Rough figures, taken from calculations and perturbed at random.

Question: For Mg substituting for Ge or Si at the Si/Si0.75Ge0.25(001) interface (1.66×10¹⁴ per cm²) (remark: the alloy is an ordered stand-in), what is the solute segregation energy ΔE_seg referenced to a bulk-like site in Si in approximate HSE? Answer: -0.31 eV.
Approximate r²SCAN predicts the dopant energy at the interface relative to that in bulk Si0.5Ge0.5 for interfacial Cu_i in Si0.5Ge0.5/Si(001) (0.84×10¹⁴ per cm²) (remark: another sort of site lies lower; the alloy is an ordered stand-in) to be -0.27 eV.
For the solute segregation energy ΔE_seg referenced to a bulk-like site in Si for In incorporated on Ge or Si sites at the boundary between the Si0.75Ge0.25 layer and the underlying Si(001) (0.84×10¹⁴ per cm²) (remark: the alloy is an ordered stand-in), the approximate r²SCAN value is -0.09 eV.
The table lists the approximate HSE dopant energy at the interface relative to that in bulk Si0.25Ge0.75 for interstitial Br at the Ge/Si0.25Ge0.75(001) interface (1.59×10¹⁴ per cm²) (remark: the alloy is an ordered stand-in) as about -0.2 eV.
The approximate r²SCAN value of the dopant energy at the interface relative to that in bulk GaAs for Fe substituting for Al or Ga at the Al0.5Ga0.5As/GaAs(001) interface (1.56×10¹⁴ per cm²) is about 0.02 eV.
The table lists the approximate r²SCAN dopant energy at the interface relative to that in bulk In0.5Ga0.5As for boron incorporated on aluminum, gallium or indium sites at the interface between In0.5Al0.5As and the In0.5Ga0.5As(001) substrate (1.44×10¹⁴ per cm²) as about 0.0 eV.
The approximate r²SCAN data give the dopant energy at the interface relative to that in bulk In0.25Ga0.75As for S substituting for As at the In0.25Ga0.75As/GaAs(001) heterointerface (1.56×10¹⁴ per cm²) as 0.09 eV.
As for Be substituting for Ga or In at the In0.5Ga0.5As/InP(001) interface (1.43×10¹⁴ per cm²), the dopant energy at the interface relative to that in bulk In0.5Ga0.5As with approximate r²SCAN comes out at about 0.0 eV.
The approximate r²SCAN number for the dopant energy at the interface relative to that in bulk Si0.75Ge0.25 of In in place of Ge or Si at the interface of Si0.75Ge0.25 on Si(001) (0.84×10¹⁴ per cm²) (remark: the alloy is an ordered stand-in) is about 0.1 eV.
